compound	space group	functional	result
rhombohedral GdFeF6	#148	ML-r2SCAN+U	m_h (∥ ab) 12 m₀
Cs2Tl2Cu2Br3Cl9	Cmm2	ML-r2SCAN+rVV10 shifted to the HSE06 gap	V-number 9
tetragonal Pt9Pd2Sn	#123	ML-r2SCAN meta-GGA	E_coh per atom 5.4 eV/atom
orthorhombic Eu5(BO3)3Br	#20	ML-r2SCAN shifted to the HSE06 gap	n(0) 1.9
Ca2Mn2Ge2N	C2/m	ML-r2SCAN meta-GGA	elastic tensor component C11 143 GPa
Zn4Co3Si2Ir2Pt	C2/m	ML-r2SCAN meta-GGA	ε″(633 nm) 20
rhombohedral PbSnSe2	#166	ML-r2SCAN meta-GGA	magnetic moment 0.00 μB per atom
tetragonal La2NiPt3Sn4	#115	ML-r2SCAN meta-GGA	plasmonic figure of merit −ε′/ε″ at 633 nm 0.2
SrSnS3	Cmcm	ML-r2SCAN+rVV10	formation energy per atom including spin-orbit coupling -1.3 eV/atom
monoclinic Si2S5	#15	ML-r2SCAN+rVV10	electron DOS effective mass 2.1 m₀
orthorhombic Mg2Pd3In	#65	ML-r2SCAN meta-GGA	best-axis ρλ 9 ×10⁻¹⁶ Ω m²
GeTa2O7	P21/c	ML-r2SCAN+rVV10 shifted to the HSE06 gap	n(0) 2.1